Neural-network predictions for real and hypothetical materials:

* (HfO2)0.53(TeO2)0.47 glass: ML-r²SCAN with HSE06's shift (remark: a learned potential made the glass; this method failed a lab check) estimated optical band gap E_g from the Tauc plot 3.9 eV
* MgGa2SiO6 (I-42d): ML-r2SCAN bulk elastic modulus 165 GPa
* InSb–In0.25Al0.75Sb heterointerface on In0.75Ga0.25Sb(001): ML-HSE06+SOC (remark: this method failed a lab check) valence-band edge of InSb above that of In0.25Al0.75Sb 0.3 eV
* hafnium iridium silicide (Hf2IrSi2) (P4/mbm): ML-r2SCAN elastic shear modulus 120 GPa